| formula | symmetry | system | functional | remark | result |
|---|---|---|---|---|---|
| V3Rh in contact with Ga2AsP(110) | - | - | ML-r2SCAN meta-GGA | - | specific interface energy γi 0.8 J m⁻² |
| Y3MgSn2 | Pmn21, #31 | - | ML-r2SCAN meta-GGA | - | formation energy -0.7 eV/atom |
| KDyS2 | R-3m, #166 | for T = 300 K | ML-r2SCAN+rVV10 | - | lattice thermal conductivity κ_pure of isotopically pure material 5 W/(m·K) |
| hexagonal AlN(0001)A/tetragonal AgAuF4(101) | - | - | ML-r2SCAN+rVV10 with HSE06 band edges | - | valence band offset Ev(film) − Ev(substrate) -0.2 eV |
| amorphous Ti43Se32Zn25 oxide | - | - | ML-r2SCAN meta-GGA | a learned potential made the glass | static k value 17 |
| bismuth | R-3m, #166 | Rh in dilute solid solution | ML-r2SCAN+rVV10 | - | solution energy E_sol (elemental solute reference) 1.2 eV |
| Nb0.9Sc0.1O2.4/4H-SiC heterojunction | - | - | ML-r2SCAN with hybrid band edges | a learned potential made the glass; this method failed a lab check | conduction band offset Ec(insulator) − Ec(semiconductor) -0.2 eV |
| cubic YSb(100) contact to cubic KMnF3(100) | - | - | ML-r2SCAN+rVV10 with HSE06 band edges | this method failed a lab check | n-SBH 1.9 eV |
| AgScSe2 | P-3m1, #164 | selenium-site fluorine (F_Se) | ML-r2SCAN with HSE06 band edges | further charges may be stable | acceptor ionization energy (0/-1) 1.4 eV |
| magnesium tin nitride | R-3m, #166 | tin-site aluminum (Al_Sn) | an ML model of the study of a defect (r2SCAN+rVV10, against HSE06's band edges, with one trapped carrier's self-interaction removed) | further charges may be stable | defect formation energy E_f (EF at midgap, most favorable chemical potentials) 0.9 eV |
| Cr14MoO24 | P-1, #2 | - | ML-r2SCAN+U | - | hole effective mass 10 m₀ |
| Be5Zn2Cd3S10 | P-1, #2 | - | ML-r2SCAN meta-GGA | - | bulk elastic modulus 77 GPa |
| Y4Ag3SnAu2 | Cm, #8 | - | ML-r2SCAN meta-GGA | - | modulus of rigidity 30 GPa |
| Sr0.6Hf0.4S1.4/GaN heterojunction | - | - | ML-r2SCAN with hybrid band edges | a learned potential made the glass; this method failed a lab check | conduction band offset Ec(insulator) − Ec(semiconductor) 1.3 eV |
| WGaGe | P3212, #153 | - | ML-DFT (PBEsol) | - | modulus of rigidity 120 GPa |
| amorphous S18As22Si10Se50 | - | - | ML-HSE06 hybrid DFT | a learned potential made the glass | estimated band gap excluding tail states 2.6 eV |
| Mg3ZrVN5 | P21, #4 | (10-1) slab | ML-r2SCAN meta-GGA | - | surface energy γ 1.4 J m⁻² |
| amorphous Si67Al26Ca7 oxynitride with 65% N | - | - | ML-r2SCAN+rVV10 | a learned potential made the glass | density 2.9 g cm⁻³ |
| tetragonal La2BiO2(103) deposited on cubic Lu2O3(110) | - | - | ML-r2SCAN+rVV10 | this method failed a lab check | W_sep 1.3 J m⁻² |
| Mg(0001) on Li2SiO3(100) | - | - | ML-r2SCAN+rVV10 with HSE06 band edges | - | n-SBH 2.5 eV |
| BiFe11W12O48 | Cmmm, #65 | - | ML-r2SCAN+U | - | modulus of rigidity 84 GPa |
| amorphous Bi41Si29Nb21Al9 oxide | - | - | ML-r2SCAN+rVV10 | a learned potential made the glass | modulus of elasticity in tension 61 GPa |
| KNbO3/SrZrO3 grown on BiScO3(001) | - | - | an ML model of a dielectric-dependent hybrid with spin–orbit coupling | this method failed a lab check | valence band offset Ev(first layer) − Ev(second layer) 0.6 eV |
| melt-quenched amorphous C:H (85 at.% C and 15 at.% H, 2.332 g/cc) | - | - | ML-r2SCAN+rVV10 | a learned potential made the glass | modulus of elasticity in tension 299 GPa |